Surrogate-model predictions

ML-estimated r2SCAN+rVV10 predicts that the ZrMo$_2$(110) [Fd$\bar{3}$m]/RbLaO$_2$(10$\bar{1}$4) [R$\bar{3}$m] interface (remark: this method failed a lab check: work of separation) has a work of separation of 1.3 J/m².
ML-estimated r2SCAN+rVV10 gives the Er(10$\bar{1}$0) [P6$_3$/mmc]/Ba$_3$MgNb$_2$O$_9$(01$\bar{1}$1) [P$\bar{3}$m1] interface (remark: this method failed a lab check: work of separation) a work of separation of 2.7 J/m².
ML-estimated r2SCAN+rVV10 predicts that the NiGe(101) [Pnma]/Sc$_5$Si$_3$(0001) [P6$_3$/mcm] interface has a work of separation of 3 J/m².
ML-estimated r2SCAN+rVV10 gives the Tb$_2$O$_2$Te(103) [I4/mmm]/AlInP$_2$(100) [P$\bar{4}$m2] [zincblende (110)] interface a work of separation of 1 J/m².
ML-estimated r2SCAN+rVV10 predicts that the YPt$_2$(100) [Fd$\bar{3}$m]/MgGeN$_2$(010) [Pna2$_1$] interface (remark: this method failed a lab check: work of separation) has a work of separation of 2.7 J/m².
ML-estimated r2SCAN+rVV10 gives Mg(0001) on a Si-terminated A15-type Mo$_3$Si(110) substrate (remark: this method has passed no lab check, and failed one on pairs that react) a work of separation of 2 J/m².
ML-estimated r2SCAN+rVV10 gives P4132 Ta3Al2C(110) on Fm-3m Pd(110) a work of separation of 5.3 J/m².
ML-estimated r2SCAN+rVV10 gives the LaAsTe(100) [Pnma]/NaCl(110) [Fm$\bar{3}$m] interface a work of separation of 0.5 J/m².